Surrogate-model predictions

Calculations on a film of CrB-type tantalum monoboride (111) on tantalum nitride (101̄0) [P6̄2m] with ML-r2SCAN+rVV10 yield a work of separation of 4.4 J/m².
Calculations on I4/mmm Gd2BiO2(101) on I41/amd Sn(110) with ML-r2SCAN+rVV10 yield a work of separation of 0.7 J/m².